Estimated by a model fitted to DFT

[estimated r²SCAN+rVV10] I4/mmm Tb2O2Te(101) on Fd-3m Si(100): ideal work of separation = 1.4 J/m2
[estimated r²SCAN+rVV10] cubic Nb3Au(100)/cubic YMg(100): ideal work of separation = 3.1 J/m2
[estimated r²SCAN+rVV10] La(001) on a Ta-terminated ε-Fe2N-structured Ta2N(0001) substrate (remark: this method has passed no lab check, and failed one on pairs that react): ideal work of separation = 3 J/m2
[estimated r²SCAN+rVV10] P63/mmc Ti3Al(0001) on P63/mmc Pt2B(0001): ideal work of separation = 5.4 J/m2
[estimated r²SCAN+rVV10] Fm-3m LuN(100) on I41/amd TiO2(112): ideal work of separation = 0.9 J/m2
[estimated r²SCAN+rVV10] tetragonal Nb5Ge3(110)/trigonal GeO2(10-10) (remark: this method failed a lab check: work of separation): ideal work of separation = 3.4 J/m2
[estimated r²SCAN+rVV10] Sn(100) on a TaN-terminated ε-Fe2N-structured Ta2N(10−11) substrate (remark: this method has passed no lab check, and failed one on pairs that react): ideal work of separation = 1.9 J/m2
[estimated r²SCAN+rVV10] tetragonal IrO2(100)/hexagonal Sr(10-11): ideal work of separation = 4.5 J/m2
[estimated r²SCAN+rVV10] W(111) (Im-3m)/cubic Co(111): ideal work of separation = 5 J/m2
[estimated r²SCAN+rVV10] P4mm BaTiO3(110) on Cmc21 Ca3Ti2O7(100): ideal work of separation = 0.7 J/m2
[estimated r²SCAN+rVV10] cubic TiRe(111)/orthorhombic YGe3(021): ideal work of separation = 4.1 J/m2
[estimated r²SCAN+rVV10] Fm-3m Pd(111) on C2/m GaTe(20-1) (remark: this method failed a lab check: work of separation): ideal work of separation = 1.1 J/m2
[estimated r²SCAN+rVV10] Pnnm Bi2O2S(021) on P-3m1 Pr2O2S(0001): ideal work of separation = 0.7 J/m2
[estimated r²SCAN+rVV10] P-3m1 TiTe2(0001) on P63/mmc TiSe(10-10): ideal work of separation = 0.4 J/m2
[estimated r²SCAN+rVV10] Fm-3m HfN(100) on F-43m ZnTe(110) (remark: this method failed a lab check: work of separation): ideal work of separation = 1.1 J/m2
[estimated r²SCAN+rVV10] Ag(111) on a FeB-structured HfSi(210) substrate (remark: this method has passed no lab check, and failed one on pairs that react): ideal work of separation = 2.2 J/m2